Rough figures, taken from calculations and perturbed at random

polar orthorhombic HfO₂ [Pca2₁, #29], Zr_Hf-Y_Hf / approximate HSE06 / acceptor level (0/-1) above Ev 0.86 eV
ordered Hf₀.₅Zr₀.₅O₂ [Pc, #7], Ta_Hf-Ga_Hf, ordered mixed crystal / approximate HSE06 / double acceptor level (-1/-2) above Ev 5.09 eV
4H-SiC, Cl_C defect / approximate HSE06 / triple donor level (+3/+2) above Ev 1.88 eV
sapphire (Al₂O₃), V_O-V_Al / approximate HSE06 / double acceptor level (-1/-2) above Ev 5.25 eV